Machine-learning estimates, not calculations

- 4H-SiC, substitutional Ti on the Si site adjacent to an extra C atom between lattice sites: ML-estimated HSE06 (remark: shallow levels aren't counted) CBM-referenced depth of ε(0/-1) 0.92 eV